Estimated by a model fitted to DFT

Task: estimate the estimated r²SCAN+rVV10 result for I-43d Sc4C3(100) on R-3c RhF3(10-14).
Answer: interface separation energy 5.06 J/m²

Task: estimate the estimated r²SCAN+rVV10 result for Pmc21 AlGaN2(100) [wurtzite (11-20)] on P63/mmc K3P(10-10).
Answer: interface separation energy 0.77 J/m²